Estimates, from a fitted model

For each compound: ML-estimated formation enthalpy [eV atom⁻¹]; ML-estimated mean atomic volume [Å³]; ML-estimated thermal conductivity [W/(cm K)]; ML-estimated Debye temperature [kelvin]; ML-estimated hardness H [GPa]
InTa5O14 = -2.94 12.24 0.028 345 8.6
Cr3.72Pt0.28 = 0.04 12.20 0.09 522 7.3
SbAu = -0.05 23.3 0.27 151 1.45
ZrLu2SrC3N8 = -1.07 14.46 0.029 364 6.9
BrEu3Te4 = -1.71 31.9 0.009 168 1.41
BiIO0.35Se0.65 = -0.56 29.7 0.0062 128 0.96
AlO = -2.82 12.22 0.23 656 10.3
TeNi2 = -0.19 15.41 0.17 261 3.02
Al6Ba (P2_1/m, no. 11) = -0.20 22.2 0.23 395 3.70
V5YbO14 (Pnma, no. 62) = -2.60 13.46 0.024 407 5.9
Zn2Pd = -0.45 14.93 0.8 291 3.67
TeIn2O6 = -1.67 12.03 0.19 460 7.7
Pt6Pd4Ta3Lu3 = -0.88 16.92 0.12 232 4.81
Pt5Gd = -0.58 17.63 0.26 260 4.06
SrNaF3 = -3.70 14.97 0.029 391 1.06
MoCaCl6 = -1.67 26.3 0.016 191 1.46